# Properties predicted by machine learning for materials that may not exist

When the tetragonal ZnSnP2(110)/cubic Si(110) interface, coincidence cell 2 is calculated with ML-r2SCAN+rVV10 (remark: this method failed a lab check), the ideal work of separation (W_sep) is 2.63 J/m^2.